- Zr8LaBa3 (P3m1, No. 156): ML-r2SCAN meta-GGA g(E_F) 0.98 per eV per atom
- In3Zr12Ca7N5 (Cmmm, No. 65): ML-r2SCAN meta-GGA g(E_F) 0.528 per eV per atom
- Cr4Hf2Ge5 (P-6, No. 174): ML-r2SCAN meta-GGA g(E_F) 0.456 per eV per atom
- PdRh6Ni5 (P-42m, No. 111): ML-r2SCAN meta-GGA g(E_F) 1.07 per eV per atom